Estimates from a network trained on simulations for known or invented materials

RbLi2(IO3)3 [P2_1/c], T = 300 K | ML-r2SCAN meta-GGA | phonon thermal conductivity of the isotopically pure crystal: 1.0 W/mK